Estimates from a network trained on simulations for materials that may not exist (not calculations):

With ML-hybrid DFT (HSE06), we obtain for C2 O6 Zr1 (P-1) a predicted band gap of 5.1 eV. Calculations on a vacancy on the Sr sublattice in F1 K1 O10 Si4 Sr2 (P2_1/c) (defect formation energy minimized over growth conditions) with ML-r²SCAN with HSE06 band edges (remark: further charges may be stable) yield a formation energy with Fermi level in mid gap of 1.6 eV.